Estimates for ideal, clean interfaces

* film of IrGe (011) [Pnma] on LaMg$_3$ (100) [Fm$\bar{3}$m]: ML-r²SCAN+rVV10 work of separation 2.94 J/m²
* film of V$_2$GaC (0001) [P6$_3$/mmc] on Zr$_3$GeO$_8$ (101) [I$\bar{4}$2m]: ML-r²SCAN+rVV10 (remark: this method failed a lab check: work of separation) work of separation 2.9 J/m²
* film of MgAg (110) [Pm$\bar{3}$m] on SiGe (110) [F$\bar{4}$3m]: ML-r²SCAN+rVV10 (remark: this method failed a lab check: work of separation) work of separation 2.03 J/m²
* film of In (110) [I4/mmm] on AgInSe$_2$ (101) [I$\bar{4}$2d]: ML-r²SCAN+rVV10 (remark: this method failed a lab check: work of separation) work of separation 0.75 J/m²